Machine-learning estimates, not calculations

{"compound": "Pt (100) grown on monoclinic MoO2 (100)", "method": "estimated r²SCAN+rVV10", "work of separation [J/m²]": 2.1}
{"compound": "Bi2Te2Se (0001) grown on CdF2 (111)", "method": "estimated r²SCAN+rVV10", "work of separation [J/m²]": 0.3}
{"compound": "Ti2InN (0001) grown on Pt2Ge3 (100)", "method": "estimated r²SCAN+rVV10", "work of separation [J/m²]": 4.3}
{"compound": "Au (110) grown on ScB2 (11-20)", "method": "estimated r²SCAN+rVV10", "work of separation [J/m²]": 3.1}
{"compound": "CuAu (110) grown on CaAg (010)", "method": "estimated r²SCAN+rVV10", "work of separation [J/m²]": 2.2}
{"compound": "VN (100) grown on RbTbSe2 (10-11)", "method": "estimated r²SCAN+rVV10", "remark": "this method failed a lab check: work of separation", "work of separation [J/m²]": 0.4}
{"compound": "Fm-3m Ni(100) on P63/mcm Zr5Al3C(10-10)", "method": "estimated r²SCAN+rVV10", "work of separation [J/m²]": 4.3}
{"compound": "Pd (100) grown on Ru (10-10)", "method": "estimated r²SCAN+rVV10", "work of separation [J/m²]": 4.8}
{"compound": "Fe4N (111) grown on Lu2Si2O7 (010)", "method": "estimated r²SCAN+rVV10", "remark": "this method failed a lab check: work of separation", "work of separation [J/m²]": 1.4}
{"compound": "SiGe (110) grown on In6S7 (100)", "method": "estimated r²SCAN+rVV10", "work of separation [J/m²]": 1.6}
{"compound": "F-43m BN(111)A on Pnma SrCaGe(100)", "method": "estimated r²SCAN+rVV10", "work of separation [J/m²]": 1.8}
{"compound": "ScS (100) grown on GdNbO4 (010)", "method": "estimated r²SCAN+rVV10", "remark": "this method failed a lab check: work of separation", "work of separation [J/m²]": 1.7}
{"compound": "La2SiO5 (010) grown on MnO2 (100)", "method": "estimated r²SCAN+rVV10", "work of separation [J/m²]": 1.1}
{"compound": "P63/mcm Sc5Si3(0001) on Im-3m Li(111)", "method": "estimated r²SCAN+rVV10", "work of separation [J/m²]": 1.8}
{"compound": "ScAl3 (100) grown on YbPd (111)", "method": "estimated r²SCAN+rVV10", "work of separation [J/m²]": 3.2}
{"compound": "Fm-3m Mg2Ge(110) on I-42d AgInS2(101)", "method": "estimated r²SCAN+rVV10", "work of separation [J/m²]": 1.3}
{"compound": "ScPt (110) grown on RuTe2 (100)", "method": "estimated r²SCAN+rVV10", "remark": "this method failed a lab check: work of separation", "work of separation [J/m²]": 1.8}
{"compound": "Pd (111)/Al-terminated AlB2 (0001) stack", "method": "estimated r²SCAN+rVV10", "remark": "this method has passed no lab check, and failed one on pairs that react", "work of separation [J/m²]": 4.9}
{"compound": "R-3 MgTiO3(01-12) on Pca21 HfO2(110)", "method": "estimated r²SCAN+rVV10", "work of separation [J/m²]": 2.2}
{"compound": "Pm-3m Sc3InN(110) on P6/mmm HfB2(10-11)", "method": "estimated r²SCAN+rVV10", "work of separation [J/m²]": 2.6}
{"compound": "TmTl (110) grown on InGa3N4 (010) [wurtzite (11-20)]", "method": "estimated r²SCAN+rVV10", "remark": "this method failed a lab check: work of separation", "work of separation [J/m²]": 2.3}
{"compound": "V(110) on CdF2(110) (fluorite structure)", "method": "estimated r²SCAN+rVV10", "remark": "this method failed a lab check: a work of adhesion's change between two substrates", "work of separation [J/m²]": 2.8}
{"compound": "Pt (110) grown on Ni3S2 (01-12)", "method": "estimated r²SCAN+rVV10", "work of separation [J/m²]": 4.1}
{"compound": "Hf3Te2 (001) grown on ferroelectric orthorhombic HfO2 (100)", "method": "estimated r²SCAN+rVV10", "remark": "this method failed a lab check: work of separation", "work of separation [J/m²]": 0.5}